Estimates for ideal, clean interfaces

cubic RuAl(110) on top of cubic YPd3(110) by ML-r²SCAN+rVV10 -> work of separation 3.9 J/m²
I4/mcm Co2B(211) on P63/mmc Hf(0001) by ML-r²SCAN+rVV10 -> work of separation 5.1 J/m²
CuZn(110) bonded to ReO3(110) by ML-r²SCAN+rVV10 (remark: this method has passed no lab check, and failed one on pairs that react) -> work of separation 1.1 J/m²
orthorhombic V2C(010) on top of cubic Au(100) by ML-r²SCAN+rVV10 -> work of separation 3.2 J/m²
orthorhombic AuSn4(010) on top of tetragonal Ba2ZrO4(001) by ML-r²SCAN+rVV10 (remark: this method failed a lab check: work of separation) -> work of separation 0.6 J/m²
Pm-3n W(110) on P21/m TaS3(10-1) by ML-r²SCAN+rVV10 -> work of separation 2.8 J/m²
orthorhombic SrRuO3(010) on top of monoclinic ZrSe3(001) by ML-r²SCAN+rVV10 (remark: this method failed a lab check: work of separation) -> work of separation 0.8 J/m²
Cmcm ZrSi2(021) on I4/mcm KN3(112) by ML-r²SCAN+rVV10 (remark: this method failed a lab check: work of separation) -> work of separation 0.4 J/m²
rhombohedral LiPb(01-12) on top of cubic LuNiSb(110) by ML-r²SCAN+rVV10 (remark: this method failed a lab check: work of separation) -> work of separation 1.4 J/m²
cubic V3Sb(100) on top of hexagonal TiB2(10-12) by ML-r²SCAN+rVV10 -> work of separation 4 J/m²
tetragonal La2O2Te(103) on top of rhombohedral In6WO12(11-20) by ML-r²SCAN+rVV10 -> work of separation 1.3 J/m²
hexagonal NbN(10-10) on top of tetragonal TiAl3(001) by ML-r²SCAN+rVV10 -> work of separation 3.1 J/m²
hexagonal Tb(10-10) on top of cubic TmMg(110) by ML-r²SCAN+rVV10 -> work of separation 2 J/m²
hexagonal Sc5Ge3(10-10) on top of cubic Nb(110) by ML-r²SCAN+rVV10 -> work of separation 3.7 J/m²
Pnma SrRuO3(010) on P-4m2 AlGaAs2(112) [zincblende (110)] by ML-r²SCAN+rVV10 (remark: this method failed a lab check: work of separation) -> work of separation 1.4 J/m²
Fm-3m Ag(100) on Fm-3m Cu(100) by ML-r²SCAN+rVV10 -> work of separation 2.8 J/m²
I4/mcm Fe2B(101) on P42/mnm GeO2(110) by ML-r²SCAN+rVV10 (remark: this method failed a lab check: work of separation) -> work of separation 1.3 J/m²
Cmc21 Bi2SiO5(100) on Pnma CaSnO3(010) by ML-r²SCAN+rVV10 -> work of separation 2 J/m²
cubic Ag(111) on top of tetragonal BaTe3(001) by ML-r²SCAN+rVV10 (remark: this method failed a lab check: work of separation) -> work of separation 1 J/m²
monoclinic Pt3Si(10-1) on top of cubic SrTiO3(110) by ML-r²SCAN+rVV10 (remark: this method failed a lab check: work of separation) -> work of separation 1.4 J/m²
hexagonal Co(0001) on top of orthorhombic SrZnO2(001) by ML-r²SCAN+rVV10 (remark: this method failed a lab check: work of separation) -> work of separation 1.7 J/m²
tetragonal Mg2NF(001) on top of tetragonal Ba2CaWO6(110) by ML-r²SCAN+rVV10 -> work of separation 2.3 J/m²
cubic NbO(100) on top of orthorhombic HfSi2(010) by ML-r²SCAN+rVV10 -> work of separation 3.8 J/m²
Pm-3m Ti3AlN(110) on P21/m ZrTe3(001) by ML-r²SCAN+rVV10 -> work of separation 3.3 J/m²